Neural-network predictions for known or invented materials (not first-principles results):

Q: What does ML-r²SCAN give for monoclinic Fe2 La8 Mn1 (space group No. 12)?
A: The spin polarization of the density of states at the Fermi level is -1 %.

Q: What does ML-r²SCAN shifted to the HSE06 gap give for Na9Np3Sn2Pb4O18 (space group P3)?
A: The refractive index at a wavelength of 589 nm is 2.17.

Q: What does ML-r²SCAN give for Ge2(CN2)N2 (space group P-3m1)?
A: The heat capacity per unit mass at constant volume and 298 K is 0.532 J/(g K).

Q: What does ML-r²SCAN give for Gd2VO4(PO4) (space group I-4m2)?
A: The C$_{33}$ is 320 GPa.

Q: What does ML-r²SCAN+rVV10 give for the YPt$_{2}$(100)/GaAs(110) interface?
A: The interface dipole Δ is -0.58 eV.

Task: estimate the ML-r²SCAN result for monoclinic Cu4 La1 Y1 (space group No. 12).
Answer: spectral position of the reflectivity minimum 480 nm

Q: What does ML-r²SCAN+rVV10 give for tetragonal Al5 Hg1 Te8 (space group No. 111) (T/K = 300)?
A: The κ$_{lat}$ is 1.50 W m⁻¹ K⁻¹.

Task: estimate the ML-r²SCAN result for tetragonal zirconium trialuminide (space group No. 139).
Answer: opaque-surface solar absorptance α$_{sol}$ 45.8 %

Q: What does ML-r²SCAN give for TaTi2Fe36CuC11 (space group P4/mmm)?
A: The formation enthalpy with spin-orbit coupling is 0.03 eV atom⁻¹.

Task: estimate the ML-GGA-PBEsol result for tetragonal In1 Pb2 Sb1 (space group No. 122).
Answer: net spin moment 0.000 μ_B/atom

Task: estimate the ML-r²SCAN result for orthorhombic Ge3 Os4 (space group No. 71).
Answer: worst-axis ρ$_{0λ}$ 31.3 ×10⁻¹⁶ Ω m²

Q: What does ML-HSE06 with spin–orbit coupling give for the Al$_{0.4375}$Ga$_{0.5625}$As$_{0.375}$P$_{0.625}$/Al$_{0.6875}$Ga$_{0.3125}$As$_{0.25}$Sb$_{0.75}$ heterojunction, (110) orientation, at the in-plane lattice constant of Al$_{0.75}$Ga$_{0.25}$As?
A: The predicted band gap E$_{g}$ of Al$_{0.6875}$Ga$_{0.3125}$As$_{0.25}$Sb$_{0.75}$ is 0.73 eV.

Q: What does ML-r²SCAN give for Na4AlSi7ON11 (space group P1)?
A: The (k_t²)_max is 0.98 %.

Q: What does ML-r²SCAN give for monoclinic Cu4 Tm3 Zn4 (space group No. 12)?
A: The best-axis ρλ is 10.2 ×10⁻¹⁶ Ω m².

Q: What does ML-r²SCAN give for orthorhombic Au1 Cr1 Ni1 Sc1 (space group No. 42)?
A: The universal elastic anisotropy (A$_{U}$) is 0.79.

Q: What does ML-r²SCAN shifted to the HSE06 gap give for rhombohedral Ag1 N4 Na3 O12 (space group No. 155)?
A: The E$_{onset}$ (direct absorption, α = 1/μm) is 4.59 eV.

Task: estimate the ML-r²SCAN+rVV10 result for amorphous Ta56Zr36Nb8 oxide (remark: a learned potential made the glass).
Answer: avg. CN of cations 6.00

Q: What does ML-r²SCAN give for orthorhombic F1 H1 Ni1 O1 (space group No. 19) (T/K = 300)?
A: The median v$_{g}$ of heat-carrying phonons is 3.07 km/s.

Q: What does ML-r²SCAN with spin–orbit coupling give for SrSc3VO8 (space group P21)?
A: The valence-band spin-splitting constant is 0.0686 eV Å.

Q: What does ML-r²SCAN with spin–orbit coupling give for Li3GaP2 (space group Ibam)?
A: The spin splitting Δ$_{CB}$ is 0.0 meV.

Q: What does ML-r²SCAN shifted to the HSE06 gap give for tetragonal C3 N6 Np1 (space group No. 129)?
A: The static refractive index n(0) is 1.96.

Task: estimate the ML-r²SCAN with HSE06's shift result for amorphous Se34Sr33Zr33 oxide (remark: a learned potential made the glass; this method failed a lab check).
Answer: refractive index (633 nm) 1.902

Task: estimate the ML-r²SCAN result for Mg2Ti8GaCu4Rh (space group Fmm2).
Answer: interband contribution to ε$_{2}$ at 3 eV 13.8

Task: estimate the ML-r²SCAN result for tetragonal C1 Ho9 O4 Sb5 (space group No. 85).
Answer: density of states at the Fermi level with spin-orbit coupling 0.087 per eV per atom

Task: estimate the ML-r²SCAN result for CsK(ClO4)2 (space group P21/m).
Answer: vibrational Helmholtz free energy at 298 K 34 meV/atom

Q: What does ML-r²SCAN give for monoclinic As2 O6 Rh1 (space group No. 12)?
A: The C$_{66}$ is 122.2 GPa.

Q: What does ML-r²SCAN give for tetragonal Cu4 Ir1 Ni4 (space group No. 139)?
A: The average acoustic velocity is 2.94 km/s.

Task: estimate the ML-r²SCAN result for orthorhombic As3 Ba2 Rh10 S1 (space group No. 25).
Answer: minimum unscreened plasma energy over polarizations 1.72 eV

Q: What does ML-r²SCAN give for tetragonal ordered Ca$_{0.25}$Sr$_{0.75}$Al (space group No. 123)?
A: The interband contribution to ε$_{2}$ at 0.5 eV is 33.5.

Task: estimate the ML-DD-RSH-CAM result for interstitial O in Sr2Ca3O5 (space group P63mc) (remark: further charges may be stable).
Answer: transition level ε(0/+) measured down from the CBM 4.86 eV

Q: What does ML-r²SCAN+rVV10 shifted to the HSE06 gap give for monoclinic C$_{10}$H$_{12}$N$_{6}$O (space group No. 15)?
A: The Δn(λ → ∞) is 0.40.

Task: estimate the ML-r²SCAN with spin–orbit coupling result for hexagonal Pt1 Se8 Si1 Y2 Zn2 (space group No. 172).
Answer: conduction-band spin-splitting constant α 0.1084 eV Å